Estimated by a model fitted to DFT

Within ML-estimated r2SCAN+rVV10, DyNiSb (100) [F$\bar{4}$3m] grown on Sr$_{2}$TiO$_{4}$ (001) [I4/mmm] is found to have a work of separation of 1.26 J/m².
LuNiSb (110) [F$\bar{4}$3m] grown on CuPN$_{2}$ (101) [I$\bar{4}$2d] was studied in ML-estimated r2SCAN+rVV10, where its work of separation equals 2.6 J/m².